* SrPt2ZrAl [I-4m2], neutral Sr vacancy, Sr-rich: ML-DFT-r2SCAN ΔEf 2.91 eV
* tetragonal MgW4Ir5 [P4/mmm], neutral iridium vacancy, Ir-rich regime: ML-DFT-r2SCAN ΔEf 3.05 eV
* tetragonal Ni5Pd4 [I4/mmm], neutral nickel vacancy, Ni-rich regime: ML-DFT-r2SCAN ΔEf 1.07 eV
* Ce2Y13PdAu5 [Cmm2], neutral Y vacancy, Y-rich: ML-DFT-r2SCAN ΔEf 1.51 eV
* tetragonal Sc5Si2Sb2 [I4/mmm], neutral silicon vacancy, Si-rich regime: ML-r2SCAN+rVV10 ΔEf 2.77 eV
* tetragonal Hf9Co4Al3 [P4/mmm], neutral hafnium vacancy, Hf-rich regime: ML-DFT-r2SCAN ΔEf 1.66 eV
* monoclinic LiYBi [P21/m], neutral bismuth vacancy, Bi-rich regime: ML-DFT-r2SCAN ΔEf 3.72 eV
* Y2Bi2O7 [Cm], neutral O vacancy, O-rich: ML-DFT-r2SCAN ΔEf 0.99 eV
* trigonal Rh2Al2Bi [P3m1], neutral bismuth vacancy, Bi-rich regime: ML-r2SCAN+rVV10 ΔEf 1.36 eV
* monoclinic Mg3GaN3 [C2/m], neutral nitrogen vacancy, N-rich regime: ML-r2SCAN+D4 ΔEf 2.77 eV
* orthorhombic KLiWO4·H2O [Pbca], neutral lithium vacancy, Li-rich regime: ML-DFT-r2SCAN ΔEf 6.13 eV
* cubic Y2BeSe4 [Fd-3m], neutral yttrium vacancy, Y-rich regime: ML-r2SCAN+rVV10 ΔEf 8.12 eV
* Mg2Ir3In [P-3m1], neutral Mg vacancy, Mg-rich: ML-DFT-r2SCAN ΔEf 2.93 eV
* monoclinic Ti4Fe2Bi2WO16 [C2], neutral oxygen vacancy, O-rich regime: ML-DFT-r2SCAN ΔEf 4.39 eV
* ThSb3Te4Se [P-31m], neutral Se vacancy, Se-rich: ML-r2SCAN+rVV10 ΔEf 2.85 eV
* Mn3Ge [Fm-3m], neutral Mn vacancy, Mn-rich: ML-DFT-r2SCAN ΔEf 0.28 eV
* orthorhombic Ba3NpN4 [Pmn21], neutral nitrogen vacancy, N-rich regime: ML-DFT-r2SCAN ΔEf 1.69 eV
* hexagonal Zr4Ti2SnP [P-6m2], neutral phosphorus vacancy, P-rich regime: ML-DFT-r2SCAN ΔEf 4.47 eV
* orthorhombic LaPtSi2 [Cmcm], neutral lanthanum vacancy, La-rich regime: ML-DFT-r2SCAN ΔEf 4.89 eV
* monoclinic RbRh5S8 [C2/m], neutral sulfur vacancy, S-rich regime: ML-DFT-r2SCAN ΔEf 2.02 eV
* C4H7N8NaO3 [P-1], neutral O vacancy, O-rich: ML-DFT-r2SCAN ΔEf 2.18 eV
* triclinic Mg6Ta4Cr4Co9O46 [P-1], neutral oxygen vacancy, O-rich regime: ML-r2SCAN+U ΔEf -0.02 eV
* hexagonal ZrTiSbP [P63mc], neutral phosphorus vacancy, P-rich regime: ML-DFT-r2SCAN ΔEf 4.17 eV
* Sr12Sn7GeO20 [P-1], neutral O vacancy, O-rich: ML-r2SCAN+rVV10 ΔEf 4.16 eV